Estimates only: a machine-learned model predicted what each named method would give, and no value below is a calculation or measurement. Some random noise has been added.

For a vacancy whose nearest neighbours include one Mg and three Ga in germanium, the total neutral-cluster binding energy at the ML-predicted HSE06 level of theory is 2.97 eV.
The table lists the ML-predicted HSE06 defect-pair binding energy for Ca substituting for Ge next to one B atom in place of a host Ge atom in Ge (Fd-3m) (remark: all defects neutral) as 0.8 eV.
The ML-predicted HSE06 result for the neutral-interstitial binding energy of the dopant-decorated vacancy BV in Ge (Fd-3m) after capturing Mo at an interstitial site is 4.33 eV.
For reference, the ML-predicted HSE06 complex binding energy (sum of the two neutral formation energies minus that of the neutral pair) for a single Ag interstitial and Ca at a site normally held by Si in adjacent positions in the silicon lattice is about 2.7 eV.
In this work, the pair stabilization energy (energy saved by combining two neutral defects into a neutral complex) for an interstitial Na atom next to one Pd atom in an interstitial position in silicon at the ML-predicted HSE06 level is 1.0 eV.
